Properties predicted by machine learning for real and hypothetical materials

When CdMg2SSeTe (Cmc2_1) is calculated with ML-B3LYP, the static dielectric constant κ is 8.

We ran ML-r2SCAN+U+rVV10, with HSE06's ε∞ on AuBa2O4Sc (P4/mmm) and found that its static dielectric constant κ is 18.

When CdCsNaTe2 (Cccm) is calculated with ML-r2SCAN and r2SCAN+rVV10, the static dielectric constant κ is 9.

We ran ML-r2SCAN and HSE06 on DyRbS2 (R-3m) and found that its static dielectric constant κ is 11.

When CrCu3HgS3Se3Si (P-1) is calculated with ML-r2SCAN and r2SCAN+rVV10, the static dielectric constant κ is 13.

When GeO3Y (Pnma) is calculated with ML-r2SCAN+U, with HSE06's ε∞, the static dielectric constant κ is 16.

We ran ML-r²SCAN on YAlO2S (I4mm) and found that its static dielectric constant κ is 16.

When BaNd2O6Sn (P2_1/c) is calculated with ML-r2SCAN and HSE06, the static dielectric constant κ is 20.

We ran ML-r2SCANh on O10SbScTb4 (P6_3/mmc) and found that its static dielectric constant κ is 16.

When NdO4V (C2/m) is calculated with ML-r2SCANh, the static dielectric constant κ is 11.

When BaBi4CdO8 (Imm2) is calculated with ML-r2SCANh, the static dielectric constant κ is 34.

When Ga5SbAs4 (Cmc21) is calculated with ML-r2SCANh, the static dielectric constant κ is 13.